Surrogate-model predictions for materials that may not exist (not simulated directly)

Cd0.25Mg0.75S0.3125Se0.6875/Si0.9375Sn0.0625, (001) orientation, at the in-plane lattice constant of Si0.375Ge0.625 by ML-HSE06 + spin-orbit coupling (remark: this method failed a lab check) → Ec(second layer) - Ec(first layer) -0.37 eV
Ge/ZnS0.0625Se0.9375, (001) orientation, at the in-plane lattice constant of In0.25Al0.75As by ML-HSE06 + spin-orbit coupling (remark: this method failed a lab check) → Ec(second layer) - Ec(first layer) 0.24 eV
AlAs0.4375Sb0.5625/Hg0.3125Zn0.5Mg0.1875S0.5625Te0.4375 on InP(001) by ML-HSE06 + spin-orbit coupling (remark: this method failed a lab check) → Ec(second layer) - Ec(first layer) -0.70 eV
In0.875Ga0.125As/GaAs0.625Sb0.375 on MgS0.5Te0.5(110) by ML-HSE06 + spin-orbit coupling (remark: this method failed a lab check) → Ec(second layer) - Ec(first layer) 0.29 eV
InSb/GaAs0.625P0.375, (001) orientation, at the in-plane lattice constant of GaAs by ML-HSE06 + spin-orbit coupling (remark: this method failed a lab check) → Ec(second layer) - Ec(first layer) 0.56 eV
In0.375Al0.625As/AlAs0.25Sb0.75, (001) orientation, at the in-plane lattice constant of InP by ML-HSE06 + spin-orbit coupling (remark: this method failed a lab check) → Ec(second layer) - Ec(first layer) 0.22 eV
GaSb/In0.875Al0.125As, (001) orientation, at the in-plane lattice constant of InP by ML-HSE06 + spin-orbit coupling (remark: this method failed a lab check) → Ec(second layer) - Ec(first layer) -0.87 eV
AlAs0.1875P0.8125/MgS, (001) orientation, at the in-plane lattice constant of GaP by ML-HSE06 + spin-orbit coupling (remark: this method failed a lab check) → Ec(second layer) - Ec(first layer) 0.51 eV
InAs/Al0.1875Ga0.8125Sb on InAs0.5P0.5(001) by ML-HSE06 + spin-orbit coupling (remark: this method failed a lab check) → Ec(second layer) - Ec(first layer) 1.13 eV
Al0.9375Ga0.0625As0.5625P0.4375/Ge on GaAs(110) by ML-HSE06 + spin-orbit coupling (remark: this method failed a lab check) → Ec(second layer) - Ec(first layer) 0.08 eV
AlAs0.3125Sb0.6875/In0.4375Al0.5625As0.75P0.25, (110) orientation, at the in-plane lattice constant of Ge by ML-HSE06 + spin-orbit coupling (remark: this method failed a lab check) → Ec(second layer) - Ec(first layer) 0.27 eV
AlAs0.75P0.25/AlAs0.3125Sb0.6875, (110) orientation, at the in-plane lattice constant of ZnSe by ML-HSE06 + spin-orbit coupling (remark: this method failed a lab check) → Ec(second layer) - Ec(first layer) -0.16 eV
In0.625Al0.375P/In0.875Al0.125As0.1875P0.8125, (001) orientation, at the in-plane lattice constant of GaAs by ML-HSE06 + spin-orbit coupling (remark: this method failed a lab check) → Ec(second layer) - Ec(first layer) -0.37 eV
AlAs0.6875P0.3125/AlAs, (001) orientation, at the in-plane lattice constant of AlAs0.875Sb0.125 by ML-HSE06 + spin-orbit coupling (remark: this method failed a lab check) → Ec(second layer) - Ec(first layer) 0.17 eV
Ge0.90625Sn0.09375/Si0.375Ge0.625, (001) orientation, at the in-plane lattice constant of Si0.5Ge0.5 by ML-HSE06 + spin-orbit coupling (remark: this method failed a lab check) → Ec(second layer) - Ec(first layer) -0.05 eV
Cd0.125Mg0.875Se/In0.1875Al0.8125As0.8125Sb0.1875 on CdS0.625Se0.375(110) by ML-HSE06 + spin-orbit coupling (remark: this method failed a lab check) → Ec(second layer) - Ec(first layer) 0.11 eV